Estimates for ideal, clean interfaces

According to surrogate r²SCAN+rVV10, a film of rhombohedral trinickel diselenide (01$\bar{1}$2) on titanium disilicide (010) [Fddd] has a work of separation of 2.55 J/m².

According to surrogate r²SCAN+rVV10, a film of trigonal zirconium disulfide (0001) on rhombohedral NaRhO$_2$ (0001) has a work of separation of 0.94 J/m².

According to surrogate r²SCAN+rVV10, a film of MAX-phase V$_2$GaC (0001) on hexagonal molybdenum ditelluride (0001) (remark: this method failed a lab check: work of separation) has a work of separation of 1.79 J/m².

According to surrogate r²SCAN+rVV10, a film of trigonal Sb$_2$Te (0001) on cubic hafnium oxide (111) (remark: this method failed a lab check: work of separation) has a work of separation of 0.3 J/m².

At the surrogate r²SCAN+rVV10 level, a film of hcp erbium (0001) on cubic LaPd$_3$ (111) shows a work of separation of 2.98 J/m².

According to surrogate r²SCAN+rVV10, a film of hexagonal beryllium oxide (11$\bar{2}$0) on fluorite calcium fluoride (110) has a work of separation of 0.68 J/m².

At the surrogate r²SCAN+rVV10 level, a film of orthorhombic AlInN$_2$ (100) [wurtzite (11-20)] on tetragonal hafnium oxide (001) shows a work of separation of 2.11 J/m².

According to surrogate r²SCAN+rVV10, P-3m1 BaMg2Sb2(10-11) on P-3m1 SrMg2Bi2(10-11) has a work of separation of 0.99 J/m².

According to surrogate r²SCAN+rVV10, a film of L21 Co$_2$FeAl (110) on orthorhombic silver metagermanate (001) (remark: this method failed a lab check: work of separation) has a work of separation of 2.5 J/m².

At the surrogate r²SCAN+rVV10 level, a film of MoSi2-type TaNi$_2$ (001) on trigonal Zr$_5$Te$_6$ (11$\bar{2}$0) shows a work of separation of 2.85 J/m².

According to surrogate r²SCAN+rVV10, Cmmm BiTi8O7(010) on R-3m TlSbTe2(0001) (remark: this method failed a lab check: work of separation) has a work of separation of 0.5 J/m².

At the surrogate r²SCAN+rVV10 level, Ir(111) on MoN(10−11) (δ-MoN structure) (remark: this method has passed no lab check, and failed one on pairs that react) shows a work of separation of 4.12 J/m².

According to surrogate r²SCAN+rVV10, Fm-3m TaN(100) on Pm-3m VIr3(100) has a work of separation of 4.53 J/m².

According to surrogate r²SCAN+rVV10, a film of trigonal Sb$_2$Te (0001) on cubic FeNi$_3$ (111) has a work of separation of 1.76 J/m².

At the surrogate r²SCAN+rVV10 level, P42/mnm MoO2(001) on P21/m Ta2Se3(10-1) shows a work of separation of 1.08 J/m².

At the surrogate r²SCAN+rVV10 level, P4/mmm FePt(001) on I4mm Pb2ZrTiO6(110) [perovskite (100)] (remark: this method failed a lab check: work of separation) shows a work of separation of 1.67 J/m².

At the surrogate r²SCAN+rVV10 level, a film of MoSi2-type TaNi$_2$ (110) on fcc aluminum (111) shows a work of separation of 3.76 J/m².

At the surrogate r²SCAN+rVV10 level, a film of hexagonal tantalum disulfide (0001) on tetragonal pentatantalum trisilicide (110) shows a work of separation of 2.4 J/m².

At the surrogate r²SCAN+rVV10 level, a film of monoclinic Pt$_3$Si (110) on hexagonal thulium (0001) shows a work of separation of 4.68 J/m².

At the surrogate r²SCAN+rVV10 level, a film of cubic dysprosium dihydride (111) on cubic gallium nitride (111)A (remark: this method failed a lab check: work of separation) shows a work of separation of 2.47 J/m².

At the surrogate r²SCAN+rVV10 level, the niobium carbide (001)–Pt$_3$Sn (111) interface (remark: this method has passed no lab check, and failed one on pairs that react) shows a work of separation of 2.22 J/m².

At the surrogate r²SCAN+rVV10 level, a film of WC-type zirconium monotelluride (10$\bar{1}$0) on δ-ZnCl$_2$ (100) (remark: this method failed a lab check: work of separation) shows a work of separation of 0.35 J/m².

According to surrogate r²SCAN+rVV10, a film of fcc copper (100) on L12 VIr$_3$ (100) has a work of separation of 4.27 J/m².

At the surrogate r²SCAN+rVV10 level, a film of fcc actinium (111) on cubic potassium hexachloroplatinate (111) (remark: this method failed a lab check: work of separation) shows a work of separation of 3.01 J/m².